Neither calculated nor measured, every value below is a machine-learned model's estimate of what the named method would find. Some random noise has been added.

Going by ML-hybrid DFT (HSE06), the complex binding energy (neutral defects, isolated defects minus complex) for the Pt_Ti-Tiᵢ associate in rutile (titanium dioxide) should be 2.5 eV.
ML-r2SCAN+rVV10 | Li(110) in contact with B-terminated TiB2(0001) across an interface containing oxygen at 12.6 atoms per nm² (remark: this method has passed no lab check, and failed one on pairs that react) | relaxed adhesion energy (work per area to split the interface, minimized over which surface keeps the impurity) | 1.34 J/m²
Based on ML-DFT (r2SCAN), the segregation energy (best interface site versus semiconductor bulk, negative values favour pile-up) for a single niobium interstitial at the junction of Sn and Si(111) (remark: an idealized interface) is estimated at -1.78 eV.
The binding energy E_b for neutral defects (energy cost of separating the pair) obtained with ML-hybrid DFT (HSE06) for tantalum in an interstitial position paired with a nickel-on-germanium substitution in zinc-blende SiGe (alloy in an ordered configuration) is 2.3 eV.
Checked the ML-hybrid DFT (HSE06) binding energy Eb (> 0 is attractive) for neutral pair from neutral constituents for a Pt-for-Ca substitution adjacent to an interstitial Ru atom in CaF2 (Fm-3m) and got 2.8 eV.
ML-hybrid DFT (HSE06) | the (Co_Sr + B_Ti) complex in tetragonal strontium titanate (I4/mcm) | pairing energy (positive means attraction) for neutral defects | 3.28 eV
The binding energy of the added interstitial for an interstitial ruthenium atom attached to the Al4V cluster in diamond-cubic Ge (remark: all defects neutral), according to ML-hybrid DFT (HSE06), is 2.5 eV.
For a system consisting of Si-I containing an extra carbon atom between lattice sites attached to a vacant site bordered by two P in substitutional positions, the ML-hybrid DFT (HSE06) capture energy (drop in energy on adding one neutral interstitial to the neutral cluster) is 3.47 eV.
The short answer is that the ML-hybrid DFT (HSE06) interstitial trapping energy (energy before capture minus energy after, neutral charge states throughout) for an interstitial hydrogen atom held at a vacancy with two Al on neighbouring lattice sites in α-germanium is 1.88 eV.
The work of adhesion (energy per area to part the interface into relaxed surfaces, leaving the impurity where the energy is lower) that ML-r2SCAN+rVV10 assigns to a film of Pt(001) on RuO2(100) with 4.8 atoms/nm² of silicon at the interface (remark: this method has passed no lab check, and failed one on pairs that react) is 2.2 J/m².
Method: ML-hybrid DFT (HSE06); property: binding energy of the complex (energy released on pairing) for neutral defects; structure: Fe on the Ge site next to Ta on the Ge site (Fe_Ge–Ta_Ge) in zinc-blende SiGe (F-43m, No. 216, ordered alloy structure); value: about 1.27 eV.
